Surrogate-model predictions

Cr2AlC (10-10)/AgScO2 (0001) junction by ML-predicted r2SCAN+rVV10 (remark: this method failed a lab check: work of separation) → W_sep 2.09 J m⁻²
Fe (110)/RuO2 (100) junction by ML-predicted r2SCAN+rVV10 → W_sep 3.78 J m⁻²
Pm-3m SmRh(111) on Fm-3m LiI(110) by ML-predicted r2SCAN+rVV10 (remark: this method failed a lab check: work of separation) → W_sep 0.78 J m⁻²
HfIr3 (111)/CaMg2Sb2 (0001) junction by ML-predicted r2SCAN+rVV10 (remark: this method failed a lab check: work of separation) → W_sep 1.97 J m⁻²
cubic ZrO2 (110)/GdNbO4 (010) junction by ML-predicted r2SCAN+rVV10 → W_sep 1.31 J m⁻²
Bi2Ir2O7 (100)/FeCo (110) junction by ML-predicted r2SCAN+rVV10 → W_sep 2.28 J m⁻²
NdGa2 (0001)/Nb (110) junction by ML-predicted r2SCAN+rVV10 → W_sep 3.29 J m⁻²
Ti5Si3 (10-11)/AgInSe2 (101) junction by ML-predicted r2SCAN+rVV10 (remark: this method failed a lab check: work of separation) → W_sep 2.55 J m⁻²
Pm-3m ZrRh3(100) on I4/mmm RbAgO(110) by ML-predicted r2SCAN+rVV10 (remark: this method failed a lab check: work of separation) → W_sep 1.49 J m⁻²
I41/amd BaCu2O2(001) on I-42d CdGeAs2(100) by ML-predicted r2SCAN+rVV10 → W_sep 1.32 J m⁻²
P21/m V2O5(001) on Pnma BaCO3(001) by ML-predicted r2SCAN+rVV10 → W_sep 0.28 J m⁻²
Fm-3m LaH2(111) on Pnma BaI2(001) by ML-predicted r2SCAN+rVV10 (remark: this method failed a lab check: work of separation) → W_sep 0.53 J m⁻²
Nb3Au (110)/HfMo2 (100) junction by ML-predicted r2SCAN+rVV10 → W_sep 5.01 J m⁻²
Ta2GaC (0001)/CoAl (110) junction by ML-predicted r2SCAN+rVV10 → W_sep 5 J m⁻²
P63/mmc Dy(0001) on Pnma Cr3C(011) by ML-predicted r2SCAN+rVV10 → W_sep 3.74 J m⁻²
PdHg (110)/Li2S (110) junction by ML-predicted r2SCAN+rVV10 (remark: this method failed a lab check: work of separation) → W_sep 0.66 J m⁻²
Tl (0001)/Zr-terminated orthorhombic perovskite-type CaZrO3 (010) by ML-predicted r2SCAN+rVV10 (remark: this method failed a lab check: a work of adhesion's change between two substrates) → W_sep 0.6 J m⁻²
TmTl (110)/SrWO4 (001) junction by ML-predicted r2SCAN+rVV10 (remark: this method failed a lab check: work of separation) → W_sep 1.33 J m⁻²
In (101)/CoGe2 (111) junction by ML-predicted r2SCAN+rVV10 → W_sep 1.51 J m⁻²
TiO (001)/CoSi2 (110) junction by ML-predicted r2SCAN+rVV10 → W_sep 2.5 J m⁻²
CrB (010)/YH2 (110) junction by ML-predicted r2SCAN+rVV10 → W_sep 2.31 J m⁻²
Pm-3m LaZn(100) on Immm CsO(011) by ML-predicted r2SCAN+rVV10 (remark: this method failed a lab check: work of separation) → W_sep 0.3 J m⁻²
V2AlC (0001)/Mo3Ga (100) junction by ML-predicted r2SCAN+rVV10 → W_sep 5.15 J m⁻²
Nb5Te4 (110)/Zr3GeO8 (101) junction by ML-predicted r2SCAN+rVV10 (remark: this method failed a lab check: work of separation) → W_sep 1.15 J m⁻²